ScGa2YS6 (space group C2/c) by ML-r2SCAN => predicted V(dE_g/dV) 0.17 eV
Mg4RbSb2As (space group Pna2_1) by ML-r2SCAN+rVV10 => predicted V(dE_g/dV) -1.35 eV
MoCs3O5 (space group Ibam) by ML-r2SCAN+U => predicted V(dE_g/dV) 0.13 eV
InCdHgNaTe4 (space group P-1) by ML-r2SCAN+rVV10 => predicted V(dE_g/dV) -1.15 eV
Zn2InGaO5 (space group P63/mmc) by ML-r2SCAN => predicted V(dE_g/dV) -3.66 eV
ZnIn2Se2S2 (space group P1) by ML-r2SCAN+rVV10 => predicted V(dE_g/dV) -1.19 eV
Nb3GdO9 (space group C2/m) by ML-r2SCAN => predicted V(dE_g/dV) -1.99 eV
IrK2Br3F2 (space group P-1) by ML-r2SCAN+rVV10 => predicted V(dE_g/dV) 0.21 eV
Ce2Si6WN12 (space group P2_1/c) by ML-r2SCAN => predicted V(dE_g/dV) 1.36 eV
CdCa2SbAs (space group P2_1/m) by ML-r2SCAN+rVV10 => predicted V(dE_g/dV) 1.07 eV
GaTa3N6 (space group Cmc21) by ML-r2SCAN => predicted V(dE_g/dV) 0.62 eV
In2SiF6 (space group P-3m1) by ML-r2SCAN => predicted V(dE_g/dV) 2.11 eV
CuRb2As2O7 (space group P-42_1m) by ML-r2SCAN => predicted V(dE_g/dV) 0.09 eV
HfHgSi3O9 (space group P-6c2) by ML-r2SCAN => predicted V(dE_g/dV) -4.37 eV
Cu2CaBaO4 (space group I4/mmm) by ML-r2SCAN => predicted V(dE_g/dV) -0.50 eV
Sr2Ba4Ge3O12 (space group P-1) by ML-r2SCAN => predicted V(dE_g/dV) -5.35 eV
CuGe2P3 (space group Cc) by ML-r2SCAN+rVV10 => predicted V(dE_g/dV) -2.67 eV
TlGaTeO6 (space group P-31c) by ML-r2SCAN => predicted V(dE_g/dV) -6.92 eV
BNb3O9 (space group C222_1) by ML-r2SCAN => predicted V(dE_g/dV) -1.99 eV
SrAu2(SO4)4 (space group C2/m) by ML-r2SCAN => predicted V(dE_g/dV) -0.35 eV
La4N2S3 (space group Pnnm) by ML-r2SCAN => predicted V(dE_g/dV) 3.08 eV
ZrSrNaSbO6 (space group F-43m) by ML-r2SCAN+rVV10 => predicted V(dE_g/dV) -9.93 eV
Sc2SO6 (space group P321) by ML-r2SCAN => predicted V(dE_g/dV) -3.06 eV